Compound & Method & Remark & Formation energy [eV/atom] \\
\hline
amorphous Ga57Si22Y21 oxide & ML-r2SCAN & a learned potential made the glass & -2.75 \\
a-Ga$_{7}$As$_{7}$S$_{86}$ & ML-r2SCAN+D3 & a learned potential made the glass & -0.05 \\
a-Ge$_{0.82}$Sc$_{0.18}$O$_{1.184}$N$_{0.484}$ & ML-r2SCAN & a learned potential made the glass & -1.82 \\
a-La$_{0.61}$Al$_{0.39}$O$_{1.39}$N$_{0.073}$ & ML-r2SCAN & a learned potential made the glass & -3.29 \\
amorphous Sb18Ge32Sc13S37 & ML-r2SCAN+D3 & a learned potential made the glass & -0.41 \\
a-Si$_{0.7}$Y$_{0.23}$Al$_{0.07}$O$_{0.984}$N$_{0.578}$ & ML-r2SCAN & a learned potential made the glass & -2.38 \\
a-Ge$_{32}$Ta$_{19}$Te$_{12}$S$_{37}$ & ML-r2SCAN+D3 & a learned potential made the glass & -0.48 \\
a-Si$_{0.78}$Al$_{0.22}$O$_{1.698}$N$_{0.128}$ & ML-r2SCAN & a learned potential made the glass & -2.78 \\
a-As$_{13}$Sb$_{26}$Te$_{61}$ & ML-r2SCAN+D3 & a learned potential made the glass & 0.04 \\
a-Ga$_{0.67}$Al$_{0.22}$Sc$_{0.11}$O$_{1.018}$N$_{0.321}$ & ML-r2SCAN & a learned potential made the glass & -2.15 \\
amorphous Si57Ti32La11 oxide & ML-r2SCAN & a learned potential made the glass & -3.05 \\
amorphous 37Al$_{2}$O$_{3}$–32.9SiO$_{2}$–16.4MgO–13.7TiO$_{2}$ (mol%) & ML-r2SCAN & a learned potential made the glass & -3.06 \\